Surrogate-model predictions

{"formula": "WC-type ZrTe(10-11) deposited on hexagonal LaSeF(0001)", "xc": "ML-predicted r2SCAN+rVV10", "remark": "this method failed a lab check: work of separation", "work of separation per unit area [J m-2]": 1.13}
{"formula": "cubic Sc3InN(110) deposited on tetragonal Hf3Te2(001)", "xc": "ML-predicted r2SCAN+rVV10", "work of separation per unit area [J m-2]": 1.22}
{"formula": "P63/mmc RhTe(10-11) on P-1 Bi4O7(100)", "xc": "ML-predicted r2SCAN+rVV10", "remark": "this method failed a lab check: work of separation", "work of separation per unit area [J m-2]": 1.34}
{"formula": "orthorhombic Ag2SeO4(011) deposited on tetragonal MnF2(100)", "xc": "ML-predicted r2SCAN+rVV10", "work of separation per unit area [J m-2]": 0.62}
{"formula": "hexagonal Zr5Ge3(10-10) deposited on orthorhombic NdGaO3(100)", "xc": "ML-predicted r2SCAN+rVV10", "remark": "this method failed a lab check: work of separation", "work of separation per unit area [J m-2]": 2.98}
{"formula": "P4/mmm TiAlN2(001) [rock salt (100)] on P63/mmc AgAlO2(10-10)", "xc": "ML-predicted r2SCAN+rVV10", "remark": "this method failed a lab check: work of separation", "work of separation per unit area [J m-2]": 2.1}
{"formula": "trigonal Er2O2Se(0001) deposited on orthorhombic La3TaO7(110)", "xc": "ML-predicted r2SCAN+rVV10", "work of separation per unit area [J m-2]": 1.18}
{"formula": "hexagonal TaB2(10-11) deposited on tetragonal Cu2ZnGeSe4(101)", "xc": "ML-predicted r2SCAN+rVV10", "remark": "this method failed a lab check: work of separation", "work of separation per unit area [J m-2]": 1.26}
{"formula": "wurtz-stannite Cu2ZnSiS4(010) deposited on rhombohedral Sb2TeSe2(0001)", "xc": "ML-predicted r2SCAN+rVV10", "work of separation per unit area [J m-2]": 0.3}
{"formula": "cubic HfRu(110) deposited on tetragonal FeNi(101)", "xc": "ML-predicted r2SCAN+rVV10", "work of separation per unit area [J m-2]": 4.24}
{"formula": "R-3m PdCoO2(01-12) on Imm2 Cu2GeTe3(010)", "xc": "ML-predicted r2SCAN+rVV10", "work of separation per unit area [J m-2]": 1.13}
{"formula": "cubic LaRu2(100) deposited on orthorhombic IrGe(011)", "xc": "ML-predicted r2SCAN+rVV10", "work of separation per unit area [J m-2]": 3.38}
{"formula": "Pm-3m SrHg(111) on P-3m1 SrMg2Sb2(0001)", "xc": "ML-predicted r2SCAN+rVV10", "remark": "this method failed a lab check: work of separation", "work of separation per unit area [J m-2]": 0.91}
{"formula": "hexagonal WC(10-11) deposited on hexagonal NbSe2(0001)", "xc": "ML-predicted r2SCAN+rVV10", "work of separation per unit area [J m-2]": 1.93}
{"formula": "rhombohedral SrSn2As2(0001) deposited on hexagonal ZnS(10-10) [4H polytype]", "xc": "ML-predicted r2SCAN+rVV10", "remark": "this method failed a lab check: work of separation", "work of separation per unit area [J m-2]": 0.37}
{"formula": "cubic CoGa(110) deposited on hexagonal SrIn2P2(0001)", "xc": "ML-predicted r2SCAN+rVV10", "remark": "this method failed a lab check: work of separation", "work of separation per unit area [J m-2]": 2.12}
{"formula": "tetragonal Sn(110) deposited on CsCl-type LiTl(111)", "xc": "ML-predicted r2SCAN+rVV10", "work of separation per unit area [J m-2]": 1.33}
{"formula": "cubic Li2Te(111) deposited on cubic GaP(110)", "xc": "ML-predicted r2SCAN+rVV10", "work of separation per unit area [J m-2]": 0.43}
{"formula": "cubic SrPd2(111) deposited on cubic ScPd3(111)", "xc": "ML-predicted r2SCAN+rVV10", "work of separation per unit area [J m-2]": 2.53}
{"formula": "hexagonal NbN(10-10) deposited on AlB2-type YbSi2(11-21)", "xc": "ML-predicted r2SCAN+rVV10", "work of separation per unit area [J m-2]": 1.65}
{"formula": "orthorhombic SrZrO3(001) deposited on monoclinic ZrS3(001)", "xc": "ML-predicted r2SCAN+rVV10", "work of separation per unit area [J m-2]": 0.4}
{"formula": "Pnnm RuP2(001) on R-3m La2GeI2(0001)", "xc": "ML-predicted r2SCAN+rVV10", "work of separation per unit area [J m-2]": 0.46}
{"formula": "I-42d CuInTe2(110) on F-43m AlSb(110)", "xc": "ML-predicted r2SCAN+rVV10", "work of separation per unit area [J m-2]": 1.23}
{"formula": "cubic YP(100) deposited on cubic LaRh2(100)", "xc": "ML-predicted r2SCAN+rVV10", "work of separation per unit area [J m-2]": 2.31}
{"formula": "Au(111) on ZrO2(101) (tetragonal zirconia type)", "xc": "ML-predicted r2SCAN+rVV10", "remark": "this method failed a lab check: a work of adhesion's change between two substrates", "interface separation energy [J m-2]": 0.65}
{"formula": "TiN(001) on ZrO2(110) (polar orthorhombic hafnia type)", "xc": "ML-predicted r2SCAN+rVV10", "remark": "this method failed a lab check: a work of adhesion's change between two substrates", "interface separation energy [J m-2]": 1.32}
{"formula": "P63/m Ti3Se4(10-10) on F-43m ZnSe(110)", "xc": "ML-predicted r2SCAN+rVV10", "remark": "this method failed a lab check: work of separation", "work of separation per unit area [J m-2]": 0.81}
{"formula": "orthorhombic Ir3Si4(100) deposited on δ-NbN(100)", "xc": "ML-predicted r2SCAN+rVV10", "work of separation per unit area [J m-2]": 2.36}
{"formula": "Pnma Nb2C(100) on Pmmn CuTe(001)", "xc": "ML-predicted r2SCAN+rVV10", "work of separation per unit area [J m-2]": 1.9}
{"formula": "fcc Pd(100) deposited on orthorhombic BaGeO3(001)", "xc": "ML-predicted r2SCAN+rVV10", "remark": "this method failed a lab check: work of separation", "work of separation per unit area [J m-2]": 0.96}
{"formula": "Bi(0001) on ζ-Fe2N-structured W2C(111)", "xc": "ML-predicted r2SCAN+rVV10", "remark": "this method has passed no lab check, and failed one on pairs that react", "interface separation energy [J m-2]": 1.92}
{"formula": "cubic YH2(110) deposited on C15 LuIr2(100)", "xc": "ML-predicted r2SCAN+rVV10", "work of separation per unit area [J m-2]": 3.27}